Estimates for ideal, clean interfaces

With ML-estimated r2SCAN+rVV10, we obtain for P2/c GdTaO4(11-1) on Fm-3m Rb2PtCl6(100) an interfacial work of separation of 0.28 J m-2.

Calculations on a TaB(010)/CoB(110) junction with ML-estimated r2SCAN+rVV10 yield an interfacial work of separation of 5.53 J m-2.

With ML-estimated r2SCAN+rVV10, we obtain for Ta(110) on MoC(10−11) (tungsten carbide structure) (remark: this method has passed no lab check, and failed one on pairs that react) an interfacial work of separation of 5.15 J m-2.

With ML-estimated r2SCAN+rVV10, we obtain for a LaTe(100)/AlTaO4(010) junction (remark: this method failed a lab check: work of separation) an interfacial work of separation of 1.42 J m-2.